crystal & symmetry & method & result \\
\hline
BaSr7Sc4Nb4O24 & P-4 & ML-r2SCAN meta-GGA & hole mass 2.79 m₀ \\
Mg(H2PS2)2·6H2O & P42/nmc & ML-r2SCAN+rVV10 & hole mass 7.0 m₀ \\
Li2PbCeBr8 & P-1 & ML-r2SCAN+rVV10 & hole mass 1.85 m₀ \\
Zn4Sb2Te3 & P-4 & ML-r2SCAN+rVV10 & hole mass 0.46 m₀ \\
Ag3Sc3HfS8 & C2/m & ML-r2SCAN meta-GGA & hole mass 0.62 m₀ \\
CaBr2 & P-3m1 & ML-r2SCAN+rVV10 & hole mass 1.34 m₀ \\
Ca2Y3Zn3In3Se11 & R-3m & ML-r2SCAN+rVV10 & hole mass 0.43 m₀ \\
C7H7IN2O & C2/c & ML-r2SCAN+rVV10 & hole mass 4.7 m₀ \\
RbTlPu2Cl8 & P2/m & ML-r2SCAN+rVV10 & hole mass 34 m₀ \\
Rb2Na2Cr4SiSnSe12 & P3 & ML-r2SCAN, averaged at 300 K, over all directions & avg. m_h* 5.1 m₀ \\
Bi2Mn3O9 & I23 & ML-r2SCAN meta-GGA & hole mass 3.11 m₀ \\
Rb2PbSnBi2 & Pbca & ML-r2SCAN+rVV10 & hole mass 0.60 m₀ \\
MgMnFeF6 & P42nm & ML-r2SCAN+U & hole mass 26.1 m₀ \\
BaSrFe2O5 & R-3c & ML-r2SCAN+U & hole mass 2.20 m₀ \\
chalcocyanite (CuSO4) & - & ML-r2SCAN meta-GGA & hole mass 5.2 m₀ \\
Na2NiTiO4 & P2/m & ML-r2SCAN meta-GGA & hole mass 2.18 m₀ \\